{"compound": "GaSnNbO6", "space_group": "P3221", "method": "ML-r²SCAN+rVV10", "estimated band gap [eV]": 2.96}